At the ML-HSE06 level, NiCr2Te4 (Fd-3m, no. 227) shows an estimated band gap of 0.00 eV.